Machine-learned estimates follow: all values approximate what the named method would give, and none is a calculation or measurement. Some random noise has been added.

If estimated r2SCAN is used for the Yb3Ge5/Ge(111) heterointerface hosting tellurium occupying one Ge site (remark: an idealized interface), the resulting interfacial segregation energy is -2.0 eV.
Entry for a defect pair of an iron dopant on a germanium site and boron in an interstitial position in zincblende SiGe (F$\bar{4}$3m, an ordered alloy): estimated HSE06 E$_{bind}$ for neutral pair from neutral constituents (> 0 is attractive) = 2.4 eV.
For reference, the estimated HSE06 binding energy E_b (neutral pair from neutral constituents, energy cost of separating the pair) for the C_Ge–Ba_Ge center in α-Ge is 1.1 eV.
The estimated HSE06 prediction for the interstitial trapping energy (energy before capture minus energy after, neutral charge states throughout) of an extra gold atom between lattice sites bound to the vacancy-centred As3V cluster in diamond-cubic germanium is 3.7 eV.
The estimated r2SCAN segregation energy (final minus initial energy as the dopant leaves the semiconductor interior for the best interface site) for an interface between Sr (fcc) and Si(001) containing a single sulfur interstitial (remark: an idealized interface) is -6.21 eV.
If estimated r2SCAN is used for germanium at a site normally held by Si at the interface of Si(001) with an overlayer of Yb (remark: an idealized interface), the resulting segregation energy (best interface site versus semiconductor bulk, negative values favour pile-up) is -0.05 eV.
With the estimated HSE06 functional, the pairing energy for neutral defects (> 0 is attractive) for Taᵢ-Alᵢ in 3C-silicon carbide works out to about 1.53 eV.
For the zinc-indium pair (Zn_i–In_C) in cubic carbon (Fd-3m), the estimated HSE06 binding energy (neutral defects, positive = bound) is 4.50 eV.
Our estimated r2SCAN estimate of the dopant segregation energy (positive if the dopant prefers the semiconductor interior to every interface site) for the Ni_i defect at the LaGe (relaxed from COD 7222537)/Si(110) interface (remark: an idealized interface) is -1.97 eV.
Evaluating the binding energy E_b for neutral pair from neutral constituents (energy released on pairing) for Nb on C's site next to P on C's site in C (Fd-3m) with estimated HSE06 gives 0.2 eV.
The value we adopt for the estimated HSE06 binding energy of the complex (energy cost of separating the pair) for neutral defects of the tantalum–nickel complex (Ta$_{\mathrm{i}}$–Ni$_{\mathrm{i}}$) in Ge is 1.00 eV.
System: interstitial C next to interstitial Zr in 3C-SiC (F-43m); functional: estimated HSE06; pair binding energy for neutral defects (energy released on pairing): about 2.7 eV.
